formula	symmetry	case	theory	remark	result
CaAsBr	Cmce	(100) surface	ML-r2SCAN meta-GGA	-	surface energy 0.2 J/m²
Al2CuF2Ge2O7	No. 62	one aluminum and one germanium atom with their lattice sites swapped, charge: 0	ML-r2SCAN meta-GGA	-	energy to exchange two nearby atoms 0.9 eV
C2Mn3S2Sc	No. 156	neutral vacancy on the Mn sublattice, Mn-rich growth conditions	ML-r2SCAN meta-GGA	-	formation energy 1.6 eV
Al	No. 194	Ge at infinite dilution	ML-r2SCAN meta-GGA	-	heat of solution from its element 0.7 eV
KPtVO4 (potassium platinum vanadium oxide)	No. 51	-	ML-r2SCAN meta-GGA	-	static dielectric constant 8
Ca2Zn4CoSb3 (calcium zinc cobalt antimonide)	No. 115	-	ML-r2SCAN meta-GGA	-	plasma frequency 2.1 eV
AlY6Se3 (aluminum yttrium selenide)	No. 11	(2 0 -3) facet	ML-r2SCAN meta-GGA	-	surface energy 0.9 J/m²
BaAg3Rh4O12 (barium silver rhodium oxide)	No. 3	-	ML-HSE06 hybrid DFT	-	estimated band gap 0.0 eV
Al7InN8 (aluminum indium nitride)	No. 8	N antisite on the Al site	ML-r²SCAN with HSE06 band edges	further charges may be stable	transition level above valence band (0/-1) 2.5 eV
Cd4Mg4OS6Se	No. 166	-	ML-HSE06 hybrid DFT	-	estimated band gap 1.9 eV
B2MgS6Sr2	No. 166	-	ML-r2SCAN meta-GGA	-	estimated band gap 2.4 eV
intermetallic VRh5Pt6	No. 71	(0 0 1) facet	ML-r2SCAN meta-GGA	-	work function 5.2 eV
solid solution of cadmium in aluminum at a temperature of 450 K	-	-	ML-r2SCAN meta-GGA	-	free energy of segregation to grain boundaries -0.4 eV
intermetallic Sr3La4In4	No. 10	-	ML-r2SCAN meta-GGA	-	plasma frequency 1.6 eV
Ba3Mn2S7 (barium manganese sulfide)	No. 139	-	ML-r²SCAN+rVV10	-	bulk modulus 58 GPa
intermetallic SrScAgZn	No. 216	-	ML-r2SCAN meta-GGA	-	plasma frequency 4.3 eV